- orthorhombic SrAlRuO₆ (Pca2₁): ML-r2SCAN+U high-frequency dielectric constant ε_∞ 6.15
- trigonal Sc₂N (P-31m): ML-DFT-r2SCAN ħω_p (r²SCAN) 2.61 eV
- rhombohedral Sb₃AsSe₆ (R3), interstitial Sb (Sbᵢ), growth conditions most conducive to defect formation: ML-r2SCAN with HSE06 band edges (remark: further charges may be stable) defect formation energy at mid-gap 0.89 eV
- tetragonal Hg₆Tl (P4/mmm): ML-r2SCAN+rVV10 E_f 0.02 eV atom⁻¹